Approximate values: calculated results with some random noise added.

Going by approximate HSE06, the pairing energy (neutral pair from neutral constituents, isolated defects minus complex) for the tungsten vacancy neighboring a molybdenum-on-tungsten substitution in 2H-WS2 should be -0.4 eV.
If you need the pairing energy (neutral pair from neutral constituents, isolated defects minus complex) for a platinum substitutional neighboring an indium substitutional in c-Si, approximate HSE06 gives about 1.44 eV.
The pairing energy (neutral pair from neutral constituents, isolated defects minus complex) that approximate HSE06 assigns to the selenium vacancy neighboring a chlorine-on-selenium substitution in zinc-blende ZnSe (F-43m, cubic) (remark: the host may rearrange around Cl_Se–v_Se(0)) is about 0.71 eV.
With approximate HSE06, the pairing energy (neutral pair from neutral constituents, isolated defects minus complex) for a tin-on-indium substitution neighboring an aluminum-on-zinc substitution in ZnGaInO4 (P2/m, monoclinic, alloy with ordered site occupancy) is -0.49 eV.
The approximate HSE06 result for the pairing energy (neutral pair from neutral constituents, isolated defects minus complex) of a tungsten-on-hafnium substitution neighboring a silicon-on-hafnium substitution in monoclinic HfO2 (P21/c, monoclinic) is 0.0 eV.
We consider As on C's site next to interstitial H in C (Fd-3m), for which the approximate HSE06 pairing energy (neutral pair from neutral constituents, isolated defects minus complex) is about 2.3 eV.
For Cd on In's site next to Mg on In's site in zinc-blende InP (F-43m) (remark: the host may rearrange around Cd_In–Mg_In(0)), we find the approximate HSE06 pairing energy (neutral pair from neutral constituents, isolated defects minus complex) to be 0.12 eV.
In the approximate HSE06 description of a chlorine-on-tellurium substitution neighboring an aluminum-on-zinc substitution in sphalerite ZnTe (remark: the host may rearrange around Al_Zn–Cl_Te(0); Al_Zn–Cl_Te can rearrange into a lower defect), the pairing energy (neutral pair from neutral constituents, isolated defects minus complex) is about 1.59 eV.
The value we adopt for the approximate HSE06 pairing energy (neutral pair from neutral constituents, isolated defects minus complex) of interstitial oxygen neighboring a silicon-on-aluminum substitution in corundum (Al2O3) is 3.81 eV.
